| formula | method | remark | effective work function [eV] |
|---|---|---|---|
| largely disordered AlBa in contact with a-Al₂O₃ | ML-r²SCAN | a learned potential made the glass; this method failed a lab check | 3.14 |